Estimated by a model fitted to DFT

Crystal	Symmetry	System	Theory	Remark	Result
β-Ga2O3	-	complex of substitutional Al on the Ga sublattice and an extra, interstitial Cr atom	ML-HSE06	shallow levels aren't counted	E(+1/0) − E_VBM 3.8 eV
monoclinic ZrO2	-	nearest-neighbor pair of a W_Zr substitution and a F_O substitution	ML-HSE06	shallow levels aren't counted	+1/0 level relative to the VBM 4.5 eV
4H-SiC	-	Y on C's site next to interstitial F	surrogate HSE06	-	binding energy (Fermi level at the conduction band's bottom) 0.48 eV
wurtzite AlN	-	Fe_Al-Ga_N pair	ML-predicted HSE06	-	pair binding energy at total charge +4 1.1 eV
bixbyite In2O3	-	Mg on In's site next to interstitial Co	ML-HSE06	shallow levels aren't counted	transition level above valence band (+2/+1) 1.08 eV
α-quartz SiO2	P3221	beryllium replacing a silicon atom paired with an oxygen atom at an interstitial site	estimated HSE06	shallow levels aren't counted	ε(-2/-4) referenced to the valence band edge 5.98 eV
cubic BN	-	Hf replacing a B atom next to Mg at a B site	estimated HSE06	-	binding energy with pair and constituents neutral 5.3 eV
alpha-quartz GeO2	P3121	single Y atom replacing Ge adjacent to the B-on-Ge substitution	estimated HSE06	-	complex binding energy for total charge +1 1.93 eV